Predictions of a model fitted to DFT (not first-principles results)

ML-r2SCAN with HSE06 band edges run on Ti2ON2 in P1, Si on the N site, growth conditions giving the lowest defect formation energy (remark: further charges may be stable) finished: defect formation energy E^f for a mid-gap Fermi level = 3.0 eV
an ML model of the study of a defect (r2SCAN, against HSE06's band edges) run on Ba5Ge2N6 in C2/c, Ga on Ge's site (remark: further charges may be stable) finished: energy of formation of the defect with the Fermi energy at the gap centre, in the growth limit that favours it = 0.8 eV
an ML model of the study of a defect (r2SCAN, against HSE06's band edges) run on BiAlO3 in R3c, interstitial Cl (remark: further charges may be stable) finished: energy of formation of the defect with the Fermi energy at the gap centre, in the growth limit that favours it = 6.9 eV
an ML model of the study of a defect (r2SCAN, against HSE06's band edges) run on zinc metatitanate (ZnTiO3) in R3c, Al on the Ti site (remark: further charges may be stable) finished: energy of formation of the defect with the Fermi energy at the gap centre, in the growth limit that favours it = 0.3 eV
ML-r2SCAN with HSE06 band edges run on Hf3SiO8 in I-42m, vacant O site, growth conditions giving the lowest defect formation energy (remark: further charges may be stable) finished: defect formation energy E^f for a mid-gap Fermi level = -0.2 eV
ML-r2SCAN with HSE06 band edges run on CuCrO3 in R-3, vacant Cr site, growth conditions giving the lowest defect formation energy (remark: further charges may be stable) finished: defect formation energy E^f for a mid-gap Fermi level = 3.5 eV
ML-r2SCAN+rVV10 with HSE06 band edges run on ordered AlSb0.25As0.75 in P-43m, Ge on the Sb site, growth conditions giving the lowest defect formation energy (remark: further charges may be stable) finished: defect formation energy E^f for a mid-gap Fermi level = 0.4 eV
ML-r2SCAN+rVV10 with HSE06 band edges run on LaTbAs4Se6S3 in P41, Se self-interstitial, growth conditions giving the lowest defect formation energy (remark: further charges may be stable) finished: defect formation energy E^f for a mid-gap Fermi level = 1.3 eV
an ML model of the study of a defect (r2SCAN, against HSE06's band edges) run on Ba4Al6O12Te in I-43m, S on O's site (remark: further charges may be stable) finished: energy of formation of the defect with the Fermi energy at the gap centre, in the growth limit that favours it = 1.4 eV
ML-r2SCAN with HSE06 band edges run on SrAl2O4 in P63, interstitial Cd, in the growth that favours it most (remark: further charges may be stable) finished: defect formation energy E^f for a mid-gap Fermi level = 0.9 eV
an ML model of the study of a defect (r2SCAN, against HSE06's band edges) run on barium monoxide (BaO) in P63/mmc, Cu interstitial (remark: further charges may be stable) finished: energy of formation of the defect with the Fermi energy at the gap centre, in the growth limit that favours it = 2.8 eV
an ML model of the study of a defect (r2SCAN, against HSE06's band edges, with one trapped carrier's self-interaction removed) run on MgAl2GeN4 in I-42m, H interstitial (remark: further charges may be stable) finished: energy of formation of the defect with the Fermi energy at the gap centre, in the growth limit that favours it = 1.6 eV
ML-r2SCAN+rVV10 with HSE06 band edges run on SrHo2CdTe5 in I-4, Cd self-interstitial, growth conditions giving the lowest defect formation energy (remark: further charges may be stable) finished: defect formation energy E^f for a mid-gap Fermi level = 1.3 eV
an ML model of the study of a defect (r2SCAN+rVV10, against HSE06's band edges) run on SbAs3Se6 in P21/m, interstitial H (remark: further charges may be stable) finished: energy of formation of the defect with the Fermi energy at the gap centre, in the growth limit that favours it = 1.1 eV
ML-r2SCAN with HSE06 band edges run on Be3ZnO4 in Pmmm, S on the O site, growth conditions giving the lowest defect formation energy (remark: further charges may be stable) finished: defect formation energy E^f for a mid-gap Fermi level = 3.2 eV
ML-r2SCAN with HSE06 band edges run on LaY7O12 in C2/c, Hf on the La site, growth conditions giving the lowest defect formation energy (remark: further charges may be stable) finished: defect formation energy E^f for a mid-gap Fermi level = -1.4 eV
an ML model of the study of a defect (r2SCAN, against HSE06's band edges) run on Cu2CdSiSe4 in Pmn21, P interstitial (remark: further charges may be stable) finished: energy of formation of the defect with the Fermi energy at the gap centre, in the growth limit that favours it = 2.8 eV
ML-r2SCAN with HSE06 band edges run on calcium gallium sulfide (CaGa2S4) in Fddd, Ni on the Ga site, growth conditions giving the lowest defect formation energy (remark: further charges may be stable) finished: defect formation energy E^f for a mid-gap Fermi level = 0.6 eV
an ML model of the study of a defect (r2SCAN+rVV10, against HSE06's band edges) run on MgHg2Cd2Se5 in I-4m2, interstitial Cl (remark: further charges may be stable) finished: energy of formation of the defect with the Fermi energy at the gap centre, in the growth limit that favours it = 1.6 eV
an ML model of the study of a defect (r2SCAN, against HSE06's band edges) run on LiGaSi2As4 in I-4, In on the Li site (remark: further charges may be stable) finished: energy of formation of the defect with the Fermi energy at the gap centre, in the growth limit that favours it = 1.0 eV
ML-r2SCAN with HSE06 band edges run on Mg2Al4Si5O18 in Cccm, F on the O site, growth conditions giving the lowest defect formation energy (remark: further charges may be stable) finished: defect formation energy E^f for a mid-gap Fermi level = 0.7 eV
ML-r2SCAN with HSE06 band edges run on HgBeSe2 in Pna21, F on the Se site, growth conditions giving the lowest defect formation energy (remark: further charges may be stable) finished: defect formation energy E^f for a mid-gap Fermi level = 1.5 eV
ML-r2SCAN with HSE06 band edges run on Ga4GeO8 in C2/m, Al on the Ga site, growth conditions giving the lowest defect formation energy (remark: further charges may be stable) finished: defect formation energy E^f for a mid-gap Fermi level = -0.1 eV
ML-r2SCAN with HSE06 band edges run on B6As in R-3m, Te on As's site, in the growth that favours it most (remark: further charges may be stable) finished: defect formation energy E^f for a mid-gap Fermi level = 0.8 eV
ML-r2SCAN+rVV10 with HSE06 band edges run on InSiS3 in C2/m, F on the S site, growth conditions giving the lowest defect formation energy (remark: further charges may be stable) finished: defect formation energy E^f for a mid-gap Fermi level = 0.5 eV
ML-r2SCAN with HSE06 band edges run on AcAl3N4 in Cm, Ac on Al's site, in the growth that favours it most (remark: further charges may be stable) finished: defect formation energy E^f for a mid-gap Fermi level = 1.3 eV
ML-r2SCAN with HSE06 band edges run on AlSi2C4P in I-42m, C vacancy, in the growth that favours it most (remark: further charges may be stable) finished: defect formation energy E^f for a mid-gap Fermi level = 2.8 eV
ML-r2SCAN with HSE06 band edges run on barium sulphate (BaSO4) in Pnma, Rb on the Ba site, growth conditions giving the lowest defect formation energy (remark: further charges may be stable) finished: defect formation energy E^f for a mid-gap Fermi level = -1.5 eV
ML-r2SCAN+rVV10 with HSE06 band edges run on Ca4Mg2Be3As2P4 in P-1, La on the Be site, growth conditions giving the lowest defect formation energy (remark: further charges may be stable) finished: defect formation energy E^f for a mid-gap Fermi level = 2.4 eV
ML-r2SCAN with HSE06 band edges run on Ho4Sc2O9 in P21/c, Sc on Ho's site, in the growth that favours it most (remark: further charges may be stable) finished: defect formation energy E^f for a mid-gap Fermi level = 0.3 eV
ML-r2SCAN with HSE06 band edges run on Pb3GeO5 in P21, P on the O site, growth conditions giving the lowest defect formation energy (remark: further charges may be stable) finished: defect formation energy E^f for a mid-gap Fermi level = 4.0 eV